A fitted model's guesses for possibly hypothetical materials (not simulated directly):

Within ML-HSE, RbLuMnS3 (Cmcm) is found to have an electronic permittivity of 4.47.

GdAsSe2S (C2/m) was studied in ML-r2SCAN and r2SCAN+rVV10, where its electronic permittivity equals 10.3.

Within ML-HSE, MgInAlTe4 (I-4) is found to have an electronic permittivity of 6.89.

Within ML-HSE, Ca2Y2AsPO2 (P-1) is found to have an electronic permittivity of 6.64.

Within ML-r²SCAN, SrZn2As3F9 (P6_3mc) is found to have an electronic permittivity of 2.90.

AuOBr (R-3) was studied in ML-r²SCAN, where its electronic permittivity equals 6.24.

HoCdGaSb2Te4 (Pmm2) was studied in ML-HSEsol, where its electronic permittivity equals 13.8.

BaLiNdO4 (P2/m) was studied in ML-r²SCAN, where its electronic permittivity equals 3.84.